A fitted model's guesses for possibly hypothetical materials (not first-principles results):

At the ML-r2SCAN with HSE06 band edges level, a vacancy on the gallium sublattice in ordered In1.5Ga0.5O3 (R-3, #148) (remark: further charges may be stable) shows a (+/0) donor level above the valence band of 1.4 eV.